Machine-learning estimates, not calculations

Within ML-r2SCAN+rVV10, I4/mmm ZrH2(101) on I4/mmm MoSi2(110) is found to have a work of interfacial separation of 2.9 J/m².

Within ML-r2SCAN+rVV10, a Fm-3m Cs2ZrCl6(110)/R32 Ga7Te10(01-12) stack is found to have a work of interfacial separation of 0.3 J/m².

Within ML-r2SCAN+rVV10, Pt(001) on VSi2(11−21) (C40 structure) (remark: this method has passed no lab check, and failed one on pairs that react) is found to have a work of separation (WoS) of 4.8 J/m².

a Fm-3m Pt(111)/R-3c IrF3(10-14) stack was studied in ML-r2SCAN+rVV10 (remark: this method failed a lab check: work of separation), where its work of interfacial separation equals 2.2 J/m².

a P63/mmc Pm(0001)/Fm-3m PmPo(100) stack was studied in ML-r2SCAN+rVV10, where its work of interfacial separation equals 1.7 J/m².

a P4/mbm V3B2(100)/P42/mnm RuO2(100) stack was studied in ML-r2SCAN+rVV10, where its work of interfacial separation equals 5.5 J/m².

a P4/mmm MnIr(101)/F-43m InSb(110) stack was studied in ML-r2SCAN+rVV10 (remark: this method failed a lab check: work of separation), where its work of interfacial separation equals 1.9 J/m².

Within ML-r2SCAN+rVV10, a C2 BaTi2O5(10-1)/P4mm BaTiO3(210) stack is found to have a work of interfacial separation of 1.9 J/m².

W(110) on BaO-ended BaZrO3(001) (cubic perovskite structure) was studied in ML-r2SCAN+rVV10 (remark: this method failed a lab check: a work of adhesion's change between two substrates), where its work of separation (WoS) equals 1 J/m².

a Fm-3m Pd(111)/P63/mmc Be(0001) stack was studied in ML-r2SCAN+rVV10, where its work of interfacial separation equals 4.7 J/m².

Within ML-r2SCAN+rVV10, a Fm-3m LaMg3(110)/P63/mmc V2AlC(0001) stack is found to have a work of interfacial separation of 3 J/m².

Within ML-r2SCAN+rVV10, a Pm-3m SmRh(111)/F-43m AlSb(110) stack (remark: this method failed a lab check: work of separation) is found to have a work of interfacial separation of 2.3 J/m².

a P63/m Nb3S4(10-10)/P21/c Pb2O3(10-1) stack was studied in ML-r2SCAN+rVV10 (remark: this method failed a lab check: work of separation), where its work of interfacial separation equals 2.7 J/m².

Within ML-r2SCAN+rVV10, P63/mcm Nb5N6(10-10) on P6/mmm BaAg5(11-21) is found to have a work of interfacial separation of 2.1 J/m².

an Im-3m W(111)/Cmcm CaSO4(001) stack was studied in ML-r2SCAN+rVV10 (remark: this method failed a lab check: work of separation), where its work of interfacial separation equals 0.6 J/m².

Within ML-r2SCAN+rVV10, Ni(111) in contact with OsB2(110) (ruthenium diboride structure) (remark: this method has passed no lab check, and failed one on pairs that react) is found to have a work of separation (WoS) of 4.1 J/m².